Output of a DFT surrogate for materials that may not exist:

[ML-r²SCAN+rVV10] C12H13N2O8V (space group P-1): me* = 8 m_0
[ML-r²SCAN+rVV10] C22H30MgO10 (space group P-1): me* = 9 m_0
[ML-r²SCAN] K2AgAuH6 (space group I4/mmm): me* = 0.4 m_0
[ML-r²SCAN+rVV10] SbI3Cl8 (space group P-1): me* = 2.3 m_0